Estimates, from a fitted model

For each compound: ML-estimated band-gap energy [electron volts]; ML-estimated incompressibility [gigapascals]; ML-estimated hardness [GPa]; ML-estimated formation energy [eV/atom]
Cs2AgTa0.85Nb0.15S4: 2.66 17.2 1.2 -1.17
Al0.9Ga0.1As (aluminum gallium arsenide): 2.25 74 5.8 -0.57
NO2SrV: 1.78 85 6.7 -2.32
Pmn21 CuAsPb0.5Sn0.5S3: 1.39 40.5 1.8 -0.36
Ca6Tb2Ti4O17 (calcium terbium titanium oxide): 3.66 148 8 -3.52
CuGa0.45Cr0.55O2 (copper gallium chromium oxide): 2.95 166 7.1 -1.68
Rb4In3W2Br21 (rubidium indium tungsten bromide): 2.33 10.4 0.77 -1.16
GaKSe6Sn2: 2.01 22.1 2.1 -0.71
BaMgO2 (barium magnesium oxide): 5.04 92 5.8 -2.96
R3m AsCuSeSi: 1.61 76 4.7 -0.27
B3F5S9Sr7: 3.32 45.4 3.1 -2.45
SrCdSi0.5Ge0.5S4: 3.35 44.7 2.8 -1.23
Pb0.87Sr0.13Se (lead strontium selenide): 0.54 51 0.68 -0.69
C2/c K2P2S7Sb: 2.42 16.8 0.9 -0.72
P2Pd3S6Se2: 1.99 16.8 1.7 -0.35
CsTi2YO6 (cesium titanium yttrium oxide): 3.37 115 7.3 -3.31
Ba1.01Cu0.02Ag0.98Sb (barium copper silver antimonide): 0.75 43.1 2.1 -0.81
CsPbBr0.46Cl2.54: 2.84 19.1 0.47 -1.63
SrNbPO2: 1.11 107 7.2 -2.47
BeTe0.04Se0.96: 3.72 87 4.6 -0.92
BrN3O4Y4: 3.30 99 6.7 -2.73
ClF12GaP2: 7.83 11.7 1.5 -2.62
P4_2/mnm Si0.1Sn0.9O2: 3.96 218 13 -2.08
P2_1/c GaS2Se0.8Te0.2N2Cl5: 2.80 10.6 0.9 -0.36
Ge2MnNa2O6: 3.38 70 3.5 -2.05
Cc MgRb2Se6Si2: 2.88 19.6 1.8 -1.10
K2TiBr6: 1.76 14.8 0.8 -1.70
Cu0.15In0.85Cr2Se4 (copper indium chromium selenide): 0.98 65 3.4 -0.67
Zn0.6Hg0.4Se (zinc mercury selenide): 1.00 58 1.0 -0.58
NaGa(IO3)4: 4.21 32.2 3.0 -0.74
GaHg4As3.59Br2.41: 1.59 29.9 1.4 -0.32
RbBiTe3 (rubidium bismuth telluride): 0.54 22.1 0.75 -0.48